trigonal CaMg2Bi2(0001)/cubic BaSnO3(100) stack | ML-r²SCAN+rVV10 (remark: this method failed a lab check) | work of separation 2.0 J/m²
rhombohedral Ti2O3(11-20)/cubic CdS(100) stack | ML-r²SCAN+rVV10 (remark: this method failed a lab check) | work of separation 1.0 J/m²
rhombohedral Ti5Al2C3(0001)/monoclinic LaTaO4(100) stack | ML-r²SCAN+rVV10 (remark: this method failed a lab check) | work of separation 2.0 J/m²
rhombohedral AgScO2(01-12)/monoclinic HfSe3(001) stack | ML-r²SCAN+rVV10 (remark: this method failed a lab check) | work of separation 0.4 J/m²